Surrogate-model predictions

Calculations on an In–K defect pair (In<sub>Hf</sub>–K<sub>Hf</sub>) in HfO<sub>2</sub> (Pca2<sub>1</sub>, No. 29) with estimated HSE06 (remark: shallow levels aren't counted) yield an acceptor ionization energy (0/-) of 1.15 eV.